Surrogate-model predictions

ML-estimated HSE run on ferroelectric orthorhombic hafnia, Al_Hf–B_Hf finished: complex binding energy (neutral pair from neutral constituents, positive = bound) = 1.25 eV